Task: estimate the ML-r2SCAN result for orthorhombic Sc2MnFeRuCu [Pmm2].
Answer: predicted electronic band gap 0.00 eV

Q: What does an ML model of a dielectric-dependent hybrid with spin–orbit coupling give for a β-(Al0.75In0.25)2O3/β-(Al0.25Ga0.75)2O3 heterostructure grown on β-InGaO3(−201) (remark: this method failed a lab check)?
A: The hole barrier from β-Al1.5In0.5O3 into β-Al0.5Ga1.5O3 is -0.21 eV.

Task: estimate the ML-BEEF-vdW, on RPBE's structures result for the (100) surface plane of tetragonal MgPd [P4/mmm].
Answer: energy of adsorption Ead of hydrogen at the BEEF-vdW level -0.28 eV

Q: What does ML-r2SCAN give for a neutral S vacancy in Hf3S5 [C2/m] (S-rich)?
A: The formation energy E_f is 4.19 eV.

Task: estimate the ML-r2SCAN result for cubic Ag3SbO4 [P-43n].
Answer: modulus of rigidity (G) 11.2 GPa

Task: estimate the ML-r2SCAN result for Y10Al3Fe2Co [P2/c].
Answer: predicted electronic band gap 0.00 eV

Task: estimate the ML-r2SCAN with HSE06 band edges result for a Mg-on-Cu substitution (MgCu) in orthorhombic AgCu2PS4 [Pmn21] (in the growth that favours it most) (remark: further charges may be stable).
Answer: formation energy (EF = Eg/2) 1.27 eV

Task: estimate the ML-r2SCAN+rVV10 result for Ba(110) deposited on matlockite-type LaOCl(001) (remark: this method failed a lab check).
Answer: work of separation W_sep 0.41 J/m2

Q: What does ML-r2SCAN give for HfZr2As2 [P4/mbm]?
A: The bulk elastic modulus is 139 GPa.

Q: What does ML-r2SCAN+U give for monoclinic Mn5V5Ni2O24 [P2/c]?
A: The effective mass of a hole (m*h) is 9.5 m₀.

Task: estimate the ML-r2SCAN+rVV10 result for a-Al0.47B0.34Si0.19O0.7N0.6 (remark: a learned potential made the glass).
Answer: mass density (ρ) 2.73 g/cm³

Task: estimate the ML-r2SCAN result for Nb6Ga4Cu7O28 [P21/c].
Answer: electron band mass 7.3 m₀

Task: estimate the ML-r2SCAN result for Mg3Ag2Pt [P4/mmm].
Answer: bulk elastic modulus 85 GPa

Q: What does an ML model of a dielectric-dependent hybrid with spin–orbit coupling give for Ca0.5Pb0.5TiO3/Ba0.5Pb0.5TiO3 on SrTiO3(001) (remark: this method failed a lab check)?
A: The electron barrier from Ca0.5Pb0.5TiO3 into Ba0.5Pb0.5TiO3 is -0.19 eV.

Task: estimate the ML-r2SCAN+U result for triclinic NaMn2S2O10H3 [P-1].
Answer: effective mass of a hole (m*h) 10.3 m₀

Q: What does ML-r2SCAN+rVV10 give for In8Te9 [R-3m]?
A: The modulus of rigidity (G) is 16.0 GPa.

Task: estimate the ML-HSE06 with spin–orbit coupling result for an InAlP (93.75% In)/GaAs heterostructure grown on GaAs(001) (remark: this method failed a lab check).
Answer: hole barrier from In0.9375Al0.0625P into GaAs -0.34 eV

Q: What does ML-r2SCAN+rVV10 give for the (10-10) surface of GaZr6I12 [R-3]?
A: The work function Φ is 3.79 eV.

Q: What does ML-r2SCANh give for LiBa2CaLaC2N6 [Cc]?
A: The predicted electronic band gap is 3.05 eV.

Q: What does ML-r2SCAN give for triclinic ZnSn(BO3)2 [P-1]?
A: The effective mass of a hole (m*h) is 2.70 m₀.

Q: What does ML-r2SCAN give for Ta4Ti4ZnGa3Mo4 [P-3m1]?
A: The plasma frequency is 2.75 eV.

Task: estimate the ML-r2SCAN result for tetragonal CaPd4Zn8 [I4/mmm].
Answer: predicted electronic band gap 0.00 eV

Task: estimate the ML-r2SCAN result for a-Al2O3–La2O3–SiO2–TiO2 (49.6 mol% Al2O3, 18.5 mol% La2O3, 21.8 mol% SiO2, 10.1 mol% TiO2) (remark: a learned potential made the glass).
Answer: formation energy per atom -3.27 eV per atom

Task: estimate the ML-r2SCAN+rVV10 result for monolayer ZrNCl on Bi(0001).
Answer: ideal work of separation (unrelaxed) 0.21 J/m2